| Crystal | Theory | Remark | Ideal work of separation [J/m^2] |
|---|---|---|---|
| platinum(110) [Fm-3m]/magnesium cyanamide (11-20) [R-3m] stack | ML-r2SCAN+rVV10 | this method failed a lab check | 1.32 |
| nickel disilicide (110) [Fm-3m]/rhodium(III) sulfide (001) [Pbcn] stack, coincidence cell 2 | ML-r2SCAN+rVV10 | this method failed a lab check | 1.76 |
| calcium orthostannate (101) [Pbam]/barium stannate (100) [Pm-3m] stack | ML-r2SCAN+rVV10 | this method failed a lab check | 1.80 |
| bismuth oxide (11-1) [P2₁/c]/niobium nitride (100) [Fm-3m] stack | ML-r2SCAN+rVV10 | this method failed a lab check | 1.29 |
| Fm-3m TiN(100) on R-3m LiRhO2(0001) | ML-r2SCAN+rVV10 | this method failed a lab check | 0.94 |
| zirconium dodecaboride (100) [Fm-3m]/Pt₃Si(11-1) [C2/m] stack | ML-r2SCAN+rVV10 | this method failed a lab check | 3.58 |
| zirconium disilicide (021) [Cmcm]/osmium diantimonide (010) [Pnnm] stack | ML-r2SCAN+rVV10 | this method failed a lab check | 1.75 |
| Sb₂Te(0001) [P-3m1]/Mg₃Nb₆O₁₁(01-12) [P-3m1] stack | ML-r2SCAN+rVV10 | this method failed a lab check | 1.05 |